Approximate values: calculated results with some random noise added.

Q: What is the approximate r²SCAN lowest energy found relative to the nearest pair (charge -2, 4.24 Å apart) for K on Sn's site next to N on O's site in alpha-SnO (P4/nmm)? A: -0.65 eV.
Approximate r²SCAN predicts the lowest energy found relative to the nearest pair (charge -1, 3.56 Å apart) for As on C's site next to Be on C's site in C (Fd-3m) to be 0.70 eV.
For F on O's site next to Sc on Zr's site in monoclinic ZrO2 (P21/c), the lowest energy found relative to the nearest pair (charge 0, 3.96 Å apart) expected from approximate r²SCAN is 0.18 eV.
With approximate r²SCAN, the lowest energy found relative to the nearest pair (charge -2, 4.4 Å apart) for the Ga_{Zr}-N_{O} associate in baddeleyite (ZrO2) is 0.13 eV.
Next is the Zn_{In}-V_{O} associate in c-In2O3, where approximate r²SCAN puts the lowest energy found relative to the nearest pair (charge +1, 4.98 Å apart) at 0.5 eV.
Approximate r²SCAN puts the lowest energy found relative to the nearest pair (charge -1, 3.98 Å apart) for the N_{S}-W_{Mo} associate in 2H-MoS2 at 0.2 eV.
Q: What is the approximate r²SCAN lowest energy found relative to the nearest pair (charge +2, 4.52 Å apart) for the F_{O}-Nb_{Ti} associate in rutile TiO2 (remark: sensitive to the host's soft mode)? A: about -0.26 eV.
Approximate r²SCAN puts the lowest energy found relative to the nearest pair (charge 0, 4.64 Å apart) for the Ca_{La}-F_{O} associate in rhombohedral LaAlO3 at about 0.1 eV.
Based on approximate r²SCAN, the lowest energy found relative to the nearest pair (charge -1, 4.6 Å apart) for the C_{S}-Re_{W} associate in 2H-WS2 is estimated at 0.6 eV.
For the lowest energy found relative to the nearest pair (charge -1, 3.3 Å apart) for the C_{N}-Hf_{Si} associate in β-Si3N4, the approximate r²SCAN value is about -0.9 eV.
The predicted lowest energy found relative to the nearest pair (charge 0, 4.76 Å apart) for the Al_{Sn}-Nb_{Sn} associate in rutile SnO2 (P42/mnm, #136), using approximate r²SCAN, is 0.25 eV.
When the Ge_{Si}-Sb_{Si} associate in diamond cubic Si (Fd-3m, #227) is treated with approximate r²SCAN, the lowest energy found relative to the nearest pair (charge +1, 3.85 Å apart) is about 0.08 eV.
System: the Ca_{Al}-Y_{Al} associate in wurtzite AlN; functional: approximate r²SCAN; lowest energy found relative to the nearest pair (charge -1, 4.37 Å apart): about -0.19 eV.
